Machine-learning estimates, not calculations

Task: estimate the surrogate HSE06 result for the nearest-neighbour pair of interstitial Cu and As on the Ge sublattice in quartz-type GeO2.
Answer: binding energy (Fermi level at the host's own trapped hole's level) -1.46 eV

Task: estimate the ML-predicted HSE06 result for a nearest-neighbor pair of an extra, interstitial Na atom and substitutional Li on the Al sublattice in α-Al2O3.
Answer: binding energy of the neutral pair 7.92 eV

Q: What does ML-estimated HSE06 give for the Lu_Hf-Si_Hf complex in Hf0.5Zr0.5O2 in hafnia's polar orthorhombic form, with Hf and Zr in alternate (001) planes (remark: shallow levels aren't counted)?
A: The transition level below conduction band (-1/-3) is 0.45 eV.

Task: estimate the ML-HSE06 result for the Fe_Ga-Cu_i complex in zinc-blende GaP [F-43m].
Answer: binding energy with pair and constituents neutral 2.02 eV

Q: What does surrogate r2SCAN give for vacancy-mediated Zr_Zn (V_Zn partner) in the -2 charge state in zinc-blende ZnSe?
A: The migration barrier is 1.7 eV.

Q: What does ML-HSE06 give for carbon migration by the interstitial mechanism in ZrO2 [P42/nmc] (tetragonal, charge +4)?
A: The activation energy for migration is 1.58 eV.

Task: estimate the ML-HSE06 result for Na substituting for Ga paired with a vacant O site in β-Ga2O3.
Answer: stabilization energy of the pair in Na_Ga(-2) + v_O(0) → Na_Ga–v_O(-2) 0.73 eV

Task: estimate the estimated HSE06 result for the 1NN complex of Sc at a site normally held by In with the C_i defect in bixbyite In2O3.
Answer: fixed-charge binding energy (q = 0) 0.42 eV

Task: estimate the surrogate HSE06 result for Ba on Si's site next to Ti on Si's site in Si2N2O [Cmc21] (remark: shallow levels aren't counted).
Answer: E(-1/-2) − E_VBM 2.8 eV

Q: What does surrogate HSE06 give for one Ca atom in place of a host Al atom adjacent to As substituting for N in w-AlN (remark: shallow levels aren't counted)?
A: The transition level for +1/0 relative to the VBM is 1.6 eV.

Task: estimate the ML-HSE06 result for Sc at a Hf site beside P at a Hf site in monoclinic HfO2 (remark: shallow levels aren't counted).
Answer: +1/0 thermodynamic level (from VBM) 0.59 eV

Q: What does ML-predicted HSE06 give for the Mo_Ga-V_As complex in zinc-blende GaAs (remark: shallow levels aren't counted)?
A: The transition level above valence band (-1/-2) is 1.22 eV.

Q: What does ML-estimated HSE06 give for Lu on Zn's site next to Na on Zn's site in wurtzite ZnO?
A: The binding energy (positive if they attract) (Lu_Zn(+1) + Na_Zn(-1) → Lu_Zn–Na_Zn(0)) is 0.51 eV.

Q: What does ML-predicted HSE06 give for a complex of Ga replacing a Ti atom and a Na_i interstitial in rutile TiO2?
A: The binding energy (positive if they attract) (between neutral defects) is 3.24 eV.

Task: estimate the estimated HSE06 result for Cl substituting for C immediately neighbouring a single O atom replacing C in 4H-SiC.
Answer: binding energy (positive if they attract) (Cl_C(+1) + O_C(+1) → Cl_C–O_C(+2)) 1.03 eV

Task: estimate the ML-HSE06 result for Na replacing a Sn atom next to S at an O site in alpha-SnO [P4/nmm] (remark: shallow levels aren't counted).
Answer: ε(0/-1) − E_V 0.32 eV

Task: estimate the ML-HSE06 result for the nearest-neighbour configuration of an interstitial H atom and Sc at a site normally held by Si in β-Si3N4.
Answer: binding energy in the neutral charge state 4.68 eV

Task: estimate the ML-estimated HSE06 result for the Se vacancy paired with the Si-on-W substitution at nearest-neighbour distance in 2H-WSe2 [P63/mmc].
Answer: reaction energy gain for Si_W(0) + v_Se(0) → Si_W–v_Se(0) 0.34 eV

Q: What does ML-predicted HSE06 give for a complex of In at a Cu site and Nb in place of one Cu atom in Cu2O [Pn-3m] (remark: shallow levels aren't counted)?
A: The +3/+2 transition level relative to the CBM (downward) is 1.88 eV.

Task: estimate the ML-predicted r2SCAN result for Br in interstitial configuration carrying total charge -1 in SnO2 [P42/mnm] (rutile).
Answer: rate-limiting migration barrier 0.34 eV

Task: estimate the ML-HSE06 result for the first-neighbour pair formed by P at a site normally held by B and the Ba_B substitutional defect in h-BN [P63/mmc].
Answer: defect-pair binding energy for Ba_B(-1) + P_B(+2) → Ba_B–P_B(+1) 2.52 eV

Task: estimate the estimated HSE06 result for a complex of F in place of one As atom and a Cu atom at an interstitial site in zinc-blende AlAs [F-43m].
Answer: charge-conserving binding energy for F_As(-2) + Cu_i(+1) → F_As–Cu_i(-1) 1.79 eV

Q: What does ML-estimated HSE06 give for a complex of an Ag atom occupying an Al site and substitutional Ga on the La sublattice in rhombohedral LaAlO3 (remark: shallow levels aren't counted)?
A: The transition level above valence band (0/-1) is 1.09 eV.

Task: estimate the estimated HSE06 result for the nearest-neighbour pair of one Ta atom in place of a host Zr atom and Re at a site normally held by Zr in ZrSiO4 [I41/amd] (remark: shallow levels aren't counted).
Answer: thermodynamic charge transition level (0/-1) from the valence band 5.38 eV

Q: What does estimated HSE06 give for a complex of W substituting for Ca and one B atom in place of a host Ca atom at nearest-neighbour separation in CaF2 [Fm-3m] (remark: shallow levels aren't counted)?
A: The depth of the -1/-2 level below the CBM is 1.14 eV.

Task: estimate the estimated HSE06 result for substitutional phosphorus on the nitrogen sublattice beside manganese in place of one gallium atom in wurtzite GaN [P63mc].
Answer: binding energy of the pair in charge state +1 0.81 eV

Q: What does surrogate HSE06 give for a complex of tellurium at an oxygen site and an extra, interstitial hydrogen atom in α-quartz SiO2?
A: The fixed-charge binding energy for Te_O(+1) + H_i(+1) → Te_O–H_i(+2) is -0.53 eV.

Q: What does surrogate HSE06 give for selenium on the antimony site beside fluorine substituting for antimony in cubic GaSb?
A: The binding energy associated with F_Sb(+2) + Se_Sb(+1) → F_Sb–Se_Sb(+3) is -0.11 eV.

Q: What does ML-predicted HSE06 give for In on Y's site next to Lu on Y's site in bixbyite Y2O3?
A: The binding energy (positive if they attract) (In_Y(+1) + Lu_Y(0) → In_Y–Lu_Y(+1)) is 0.13 eV.

Q: What does surrogate r2SCAN give for interstitial S diffusion in HfSiO4 [I41/amd] (zircon-type, charge 0)?
A: The hopping barrier for long-range diffusion is 0.52 eV.

Q: What does surrogate HSE06 give for the W-on-Ce substitution with a single W atom replacing Ce as its nearest neighbour in fluorite CeO2?
A: The energy released by the reaction W_Ce(-1) + W_Ce(-1) → W_Ce–W_Ce(-2) is 0.82 eV.

Task: estimate the surrogate HSE06 result for the La_Ga-Te_O pair in crystalline InGaZnO4, with Ga and Zn ordered in rows.
Answer: Fermi-level-dependent binding energy at the conduction band's bottom 0.28 eV